# Learned estimates of DFT results for known or invented materials

With ML-r²SCAN, we obtain for crystalline Ca3TaC4 on amorphous HfO2 with 7 O/nm² between them (remark: a learned potential made the glass) an unrelaxed interfacial separation energy per unit area of 2.83 J/m2.

Calculations on Na7VO6(010) (space group Pna21) with ML-r²SCAN yield a surface energy of 0.51 J/m2.